Estimated by a model fitted to DFT

estimated r2SCAN+rVV10 predicts that P213 RhSi(110) on P42/m PdS(101) (remark: this method failed a lab check: work of separation) has a work of separation of 1.9 J/m².
estimated r2SCAN+rVV10 predicts that orthorhombic KAuO2(011)/rhombohedral Sr2NBr(0001) has a work of separation of 0.5 J/m².
estimated r2SCAN+rVV10 predicts that P63mc MoN(10-10) on Pm-3m Ni3Ge(100) has a work of separation of 4.4 J/m².
estimated r2SCAN+rVV10 gives Pnma SrY2O4(100) on P-3m1 Er2O2Se(0001) a work of separation of 0.8 J/m².
estimated r2SCAN+rVV10 predicts that cubic Sc3InN(100)/cubic BaSe(100) (remark: this method failed a lab check: work of separation) has a work of separation of 1.2 J/m².
estimated r2SCAN+rVV10 gives P6/mmm ThIr5(0001) on P-6m2 MoC(10-10) a work of separation of 5.1 J/m².
estimated r2SCAN+rVV10 gives the TiAl(101)/NaCl(001) (rock salt structure) interface (remark: this method failed a lab check: a work of adhesion's change between two substrates) a work of separation of 0.4 J/m².
estimated r2SCAN+rVV10 predicts that orthorhombic ScGe(001)/body-centered cubic V(111) has a work of separation of 3.5 J/m².
estimated r2SCAN+rVV10 gives antifluorite K2S(110)/monoclinic BiVO4(010) a work of separation of 0.7 J/m².
estimated r2SCAN+rVV10 gives Imma Zn2SnO4(001) [spinel (100)] on F-43m CuI(100) a work of separation of 0.9 J/m².
estimated r2SCAN+rVV10 predicts that tetragonal Pd4S(110)/tetragonal MnIr(110) has a work of separation of 4 J/m².
estimated r2SCAN+rVV10 gives the Pt3Sn(111)/TiSi2(010) (C49 structure) interface (remark: this method has passed no lab check, and failed one on pairs that react) a work of separation of 3.4 J/m².
estimated r2SCAN+rVV10 gives the Au(111)/KMgF3(110) (cubic perovskite structure) interface (remark: this method failed a lab check: a work of adhesion's change between two substrates) a work of separation of 0.4 J/m².
estimated r2SCAN+rVV10 gives P63/mmc Ti3AlC2(0001) on Fm-3m AgBr(111) (remark: this method failed a lab check: work of separation) a work of separation of 2.8 J/m².
estimated r2SCAN+rVV10 predicts that orthorhombic Pd3S(001)/cubic YB12(110) has a work of separation of 3.1 J/m².
estimated r2SCAN+rVV10 predicts that the CuAu(101)/TiC(001) (rock salt structure) interface (remark: this method has passed no lab check, and failed one on pairs that react) has a work of separation of 2 J/m².